compound, functional, remark, Schottky barrier height for electrons [eV]
"Cmcm ScSi(001) on Im-3 IrP3(110), fit 2", ML-r2SCAN+rVV10 with HSE06 band edges, this method failed a lab check, 0.98